At the ML-r2SCAN+rVV10 with HSE06 band edges level, P63/mmc Mg(0001) on I41/amd ZrSiO4(110) (remark: this method failed a lab check) shows an n-type SBH of 1.20 eV.
At the ML-r2SCAN+rVV10 with HSE06 band edges level, a film of Ag3Sn (100) on AlGaAs2 (100) [zincblende (110)] (remark: this method failed a lab check) shows an n-type SBH of 1.01 eV.
According to ML-r2SCAN+rVV10 with HSE06 band edges, a film of Na (110) on MgGeAs2 (110) (remark: this method failed a lab check) has an n-type SBH of 0.54 eV.
According to ML-r2SCAN+rVV10 with HSE06 band edges, P63/mmc Mo2GaC(0001) on Pnma InSbS3(001) (remark: this method failed a lab check) has an n-type SBH of 0.49 eV.